Estimated by a model fitted to DFT

| Crystal | Method | Remark | Work of separation [J/m²] |
|---|---|---|---|
| P-6m2 MoC(10-10) on P4/nmm LaOF(101) | surrogate r2SCAN+rVV10 | this method failed a lab check: work of separation | 1.12 |
| Ag<sub>3</sub>Sn(100) grown on Ta<sub>5</sub>B<sub>6</sub>(010) | surrogate r2SCAN+rVV10 | - | 2.64 |